Estimates, from a fitted model

For each compound: ML-estimated fusion temperature [K]; ML-estimated volume per atom [Å³]; ML-estimated thermal conductivity [W/(m K)]; ML-estimated bulk modulus [GPa]
K2N3 653 19.61 2.5 22.0
K4Re2P3Cl21 455 27.7 0.9 10.6
Gd0.26Sm0.74GaO3 1933 11.86 3.3 181
Ba7NiBr4N3Cl3 1148 29.3 0.9 31.2
Pt4PbO3 1386 14.57 22 179
NaLi2P 1131 17.19 4.1 31.8
LuGa 1613 22.4 13 77
SnCl4 290 31.7 1.3 8.1